All values below are estimates from a machine-learned model of what the named method would give, not calculations or measurements. Some random noise has been added.

Our ML-predicted r2SCAN estimate of the interfacial segregation energy (energy at the preferred interface site, taking the semiconductor interior as zero) for one C atom in an interstitial position in the interfacial region of Ta/Ge(001) (remark: an idealized interface) is -5.5 eV.
In the ML-predicted r2SCAN description of one C atom in place of a host Si atom at the boundary between SiGe(001) and a film of amorphous Dy2O3 (remark: an idealized interface; a learned potential made the glass), the interface segregation energy (referenced to the dopant inside the semiconductor, negative if the best interface site attracts it) is -0.9 eV.
The short answer is that the ML-predicted r2SCAN energy of segregation (dopant at the optimal interface site minus dopant in the semiconductor) for an interstitial Pd atom at the Si(001) face beneath a layer of Zn (hcp) (remark: an idealized interface) is about -1.6 eV.
The interface segregation energy that ML-predicted r2SCAN assigns to substitutional Ge on the Si site at the interface between WSi2 (MoSi2 type) and Si(001) (remark: an idealized interface) is 0.05 eV.
In this work, the segregation energy (best interface site versus semiconductor bulk, negative values favour pile-up) for the Mo_i defect at the Nb5Si3/SiGe(001) interface (remark: an idealized interface) at the ML-predicted r2SCAN level is -2.54 eV.
Going by ML-predicted r2SCAN, the segregation energy per atom (most stable interface position minus a position inside the semiconductor) for a substitutional In atom at the interface of Si(110) with an overlayer of ScGe (remark: an idealized interface) should be -1.7 eV.
The ML-predicted r2SCAN prediction for the energy of segregation (dopant at the optimal interface site minus dopant in the semiconductor) of an interstitial H atom where Cu (fcc) meets Ge(110) (remark: an idealized interface) is -1.1 eV.
Method: ML-predicted r2SCAN; property: dopant segregation energy (positive if the dopant prefers the semiconductor interior to every interface site); structure: the Hf_i defect at the buried interface of SrSi (relaxed from COD 1538529)-covered Ge(001) (remark: an idealized interface); value: -2.0 eV.
We report the ML-predicted r2SCAN interface segregation energy (lowest-energy interface site minus semiconductor bulk site) for N on the Ge sublattice at the interface of Ge(001) with an overlayer of amorphous TiZrO4 (remark: an idealized interface; a learned potential made the glass) as -0.2 eV.
If ML-predicted r2SCAN is used for an extra Au atom between lattice sites at the Si(111) face beneath a layer of Hf5Si3 (remark: an idealized interface), the resulting interface segregation energy (lowest-energy interface site minus semiconductor bulk site) is -1.6 eV.
Within the ML-predicted r2SCAN approximation, the segregation energy (final minus initial energy as the dopant leaves the semiconductor interior for the best interface site) for the N-on-Si substitution at the RhSi (FeSi type)/Si(001) interface (remark: an idealized interface) takes the value -2.0 eV.
Property: best-site segregation energy; system: the S_Si substitutional defect where ZrGe2 meets Si(001) (remark: an idealized interface); ML-predicted r2SCAN value: -2.45 eV.
What does ML-predicted r2SCAN give for the minimum segregation energy (interface minus semiconductor interior, at the most favourable site) of an interstitial N atom placed at the Rh-on-SiGe(001) interface (remark: an idealized interface)? -1.4 eV.
Note on one Sn atom in place of a host Si atom at the junction of NbGe2 and Si(110) (remark: an idealized interface): best-site segregation energy with ML-predicted r2SCAN is -0.55 eV.
For an extra N atom between lattice sites at the plane of contact between NiSi (MnP type) and Ge(001) (remark: an idealized interface), the ML-predicted r2SCAN solute segregation energy (energy with the dopant at its preferred interface site less that with it in the semiconductor) is -2.0 eV.
The interfacial segregation energy (energy at the preferred interface site, taking the semiconductor interior as zero) that ML-predicted r2SCAN assigns to In at a site normally held by Si placed at the Ca (fcc)-on-Si(111) interface (remark: an idealized interface) is -0.9 eV.
The ML-predicted r2SCAN functional places the segregation energy (best interface site versus semiconductor bulk, negative values favour pile-up) for an interface between La and Si(110) containing H at an interstitial site (remark: an idealized interface) at -1.8 eV.
